Estimates for ideal, clean interfaces

compound & theory & remark & work of separation [J/m²] \\
\hline
LiGa(110) [Fd$\bar{3}$m] with an YNi$_{2}$(110) [Fd$\bar{3}$m] overlayer & estimated r²SCAN+rVV10 & - & 2.66 \\
KO(111) [Cmce] with a Be(10$\bar{1}$1) [P6$_{3}$/mmc] overlayer & estimated r²SCAN+rVV10 & this method failed a lab check: work of separation & 0.49 \\